These calculated values have been blurred a little, so none is exact

The S monovacancy immediately neighbouring F substituting for S in bulk 2H-MoS2 was studied in approximate HSE06, where its binding energy (positive if they attract) (F_S(0) + v_S(-1) → F_S–v_S(-1)) equals -0.17 eV.

O at a site normally held by N as a nearest neighbour of B substituting for Ga in α-GaN was studied in approximate HSE06, where its neutral complex dissociation energy equals 0.49 eV.

Within approximate HSE06, Be occupying one B site and the Mg_B substitutional defect side by side in h-BN (remark: Be_B–Mg_B(-2) has rearranged away from the named sites) is found to have a binding energy (attraction positive) for Be_B(-1) + Mg_B(-1) → Be_B–Mg_B(-2) of -0.05 eV.

Within approximate HSE06, the 1NN complex of one O atom in place of a host N atom with Ti occupying one Al site in wurtzite AlN is found to have a neutral binding energy of 1.82 eV.

The N_O-Sn_In complex in bixbyite In2O3 was studied in approximate HSE06, where its energy lowering upon pairing, N_O(0) + Sn_In(+1) → N_O–Sn_In(+1) equals 0.41 eV.

The Al_Si-Be_Si complex in 4H-SiC was studied in approximate HSE06, where its binding energy (positive if they attract) (Fermi level at the valence band's top) equals 0.36 eV.

A F_i interstitial beside hafnium at a silicon site in α-quartz SiO2 (space group P3221) was studied in approximate HSE06 (remark: the host may rearrange around Hf_Si–F_i(0); Hf_Si–F_i can rearrange into a lower defect; F_i can rearrange into a lower defect), where its binding energy with pair and constituents neutral equals 0.94 eV.

An extra Cu atom between lattice sites in the first coordination shell of In on the Hf sublattice in monoclinic HfO2 was studied in approximate HSE06 (remark: the host may rearrange around In_Hf–Cu_i(-2)), where its association energy for In_Hf(-1) + Cu_i(-1) → In_Hf–Cu_i(-2) equals -0.06 eV.